Within ML-r2SCAN, CrAuGe (No. 160) is found to have a ħω of the lowest plasmon of 14.6 eV.
Sr2Au4Ga3Mg (P-4m2) was studied in ML-r2SCAN, where its ħω of the lowest plasmon equals 10.7 eV.
Within ML-r2SCAN, Ba2AlGe3 (No. 25) is found to have a ħω of the lowest plasmon of 11.3 eV.
Within ML-r2SCAN, Li7Al2 (No. 164) is found to have a ħω of the lowest plasmon of 9.6 eV.
Sr2Ir3MnSn4 (No. 115) was studied in ML-r2SCAN, where its ħω of the lowest plasmon equals 13.6 eV.
Tm5Sc12In2Ir5 (C2/m) was studied in ML-r2SCAN, where its ħω of the lowest plasmon equals 13.4 eV.
ScTi5N3 (No. 12) was studied in ML-r2SCAN, where its ħω of the lowest plasmon equals 14.5 eV.
Within ML-r2SCAN, Fe3Zr2N4 (No. 63) is found to have a ħω of the lowest plasmon of 15.7 eV.
Within ML-r2SCAN, Ta2Ni9Zn (No. 123) is found to have a ħω of the lowest plasmon of 16.0 eV.
Sr2Ca4Fe9Sb12Pt3 (No. 8) was studied in ML-r2SCAN, where its ħω of the lowest plasmon equals 15.2 eV.
Within ML-r2SCAN, HoPt3C (No. 221) is found to have a ħω of the lowest plasmon of 13.3 eV.
Within ML-r2SCAN, ScTh3O (No. 63) is found to have a ħω of the lowest plasmon of 12.0 eV.
Pt2SbIn (No. 225) was studied in ML-r2SCAN, where its ħω of the lowest plasmon equals 13.2 eV.
Y3Rh8P8 (No. 123) was studied in ML-r2SCAN, where its ħω of the lowest plasmon equals 19.8 eV.
Y12Al10Ga8C2N3 (No. 63) was studied in ML-r2SCAN, where its ħω of the lowest plasmon equals 14.7 eV.
Within ML-r2SCAN, EuIrAs2 (Cmcm) is found to have a ħω of the lowest plasmon of 16.9 eV.
Within ML-r2SCAN, Sc2PdAl2 (P4/mbm) is found to have a ħω of the lowest plasmon of 13.9 eV.
TcWIr2 (No. 225) was studied in ML-r2SCAN, where its ħω of the lowest plasmon equals 12.6 eV.
Within ML-r2SCAN, Hf4ScC5 (No. 87) is found to have a ħω of the lowest plasmon of 17.5 eV.
Zr2Al6NiIr (No. 2) was studied in ML-r2SCAN, where its ħω of the lowest plasmon equals 16.8 eV.
W3Sn2GeSi3 (I41/acd) was studied in ML-r2SCAN, where its ħω of the lowest plasmon equals 20.3 eV.
Within ML-r2SCAN, Zn3NiSb8 (No. 148) is found to have a ħω of the lowest plasmon of 15.5 eV.
Rh2AlSn (No. 25) was studied in ML-r2SCAN, where its ħω of the lowest plasmon equals 18.7 eV.
Sr5SnSb2 (I4/mcm) was studied in ML-r2SCAN, where its ħω of the lowest plasmon equals 10.6 eV.